CuAu(101) on GaN(11−20) (wurtzite structure) was studied in ML-r2SCAN+rVV10 with HSE06 band edges, where its φBn equals 1.45 eV.
Co(0001) on SiC(11−20) (4H structure) was studied in ML-r2SCAN+rVV10 with HSE06 band edges, where its φBn equals 1.49 eV.
the interface between V(110) and α-cristobalite-type SiO2(111) was studied in ML-r2SCAN+rVV10 with HSE06 band edges, where its φBn equals 3.70 eV.
the interface between CuZn(110) and ZnF2(110) was studied in ML-r2SCAN+rVV10 with HSE06 band edges, where its φBn equals 1.33 eV.
the interface between Be(0001) and MoO3(100) was studied in ML-r2SCAN+rVV10 with HSE06 band edges, where its φBn equals 0.40 eV.
Within ML-r2SCAN+rVV10 with HSE06 band edges, the interface between Mo(110) and Cu2O(111) is found to have a φBn of 0.98 eV.
the interface between Rh(111) and ZnO(10−10) was studied in ML-r2SCAN+rVV10 with HSE06 band edges, where its φBn equals 0.47 eV.
Within ML-r2SCAN+rVV10 with HSE06 band edges, the interface between Hf(0001) and Na2O(111) is found to have a φBn of 2.39 eV.
Within ML-r2SCAN+rVV10 with HSE06 band edges, Co(0001) on HfO2(110) (polar orthorhombic hafnia structure) is found to have a φBn of 2.76 eV.
K(110) on CaMoO4(112) (scheelite structure) was studied in ML-r2SCAN+rVV10 with HSE06 band edges, where its φBn equals 0.20 eV.
Au(111) on LiGaO2(010) (β-NaFeO2 structure) was studied in ML-r2SCAN+rVV10 with HSE06 band edges, where its φBn equals 2.28 eV.
Ni(111) on HfGeO4(112) (scheelite structure) was studied in ML-r2SCAN+rVV10 with HSE06 band edges, where its φBn equals 2.89 eV.